Estimates, from a fitted model

compound | ML-estimated band-gap energy [electronvolts]
AlCu₂BS₄, 3.5
Rb2MgGe3Se8, 2.1
SmCu₂.₂₅Ag₀.₇₅S₃, 1.7
Ba₀.₉₈Eu₀.₀₂S, 3.2
AlGaAg₂S₄, 3.0
Tl₀.₉₅Ag₀.₀₅FeSe₂, 0.60
KSi₂Se₄, 2.7
CsScSe2, 2.4
Li₁₆Ge₃Te₁₄N₁₆, 1.5
HgRb₂S₂, 3.1
Sr₄KSb₃O₁₂, 4.1
TlSbP₂S₆, 2.3
Ni₂Ti₂Tb₂GeO₁₁, 2.6
Co₀.₃₂₇₈Ni₂.₆₅₂₂O₄, 1.5
FeMg₂O₄, 1.5
MoZn₂SO₇, 4.4